Estimates, from a fitted model

Columns: ML-estimated Young modulus [gigapascals]; ML-estimated T_m [K]
HfB0.291C0.679: 400 3418
Ba₂Cs₃F₁₅Mn₃: 36.1 987
Co21.41Sn1.59B6: 221 1453
Tl₀.₅Au₀.₅: 43.3 730
C₃HfTiW: 480 3149
Co1.39Cr0.61FeGe: 208 1431
Pt3N: 181 1398
B₂CDyPd₂: 177 1971
Sc₀.₃₇Yb₁.₆₃Si₂O₇: 192 2132
Si0.02Te0.98Pd: 64 1140
Ag2Se0.8S0.2: 36.1 1078
La₀.₇₁Ca₀.₂₉B₆ [Pm3̄m]: 302 2825
AsIn₆: 33.9 432
ScSn: 106 1707
B₆S: 427 2425
C₂Ce₃Ge: 100 1763
Zr1.68Ni2Sn1.32: 181 1681
Tb₀.₆₆₇Yb₀.₆₆₇Y₀.₅₀₀₃Lu₀.₁₆₆₈Si₂O₇: 183 2155
FeGeO: 133 1202
BaTe₃Ti: 42.8 1376
As₄Mn₂Mo: 138 1296
HfNbTaTiHC5 [Fm-3m]: 407 2709
BSi0.1Rh: 305 1888
BePt: 227 2059